## triclinic Mg6Sc3Fe3P6O29 [P-1]
ML-r2SCAN+U results
heat of formation: -2.88 eV/atom

## orthorhombic HgSnSe3 [Cmc21]
ML-HSE06+D3 results
heat of formation: -0.29 eV/atom

## cubic ordered TaFeRuAl0.75In0.25 [P-43m]
ML-r2SCAN results
heat of formation: -0.36 eV/atom

## monoclinic LaScGe2O7 [P21/c]
ML-r2SCAN results
heat of formation: -2.81 eV/atom

## monoclinic Pa2CBr3 [C2/m]
ML-r2SCAN+rVV10 results
heat of formation: -1.34 eV/atom

## monoclinic Mg3Pd2Ga7 [C2/c]
ML-r2SCAN results
heat of formation: -0.31 eV/atom

## monoclinic Nb12MoO33 [C2]
ML-HSE06 results
heat of formation: -2.70 eV/atom

## triclinic Pa3Ti12In2Ga3O37 [P-1]
ML-r2SCAN results
heat of formation: -3.12 eV/atom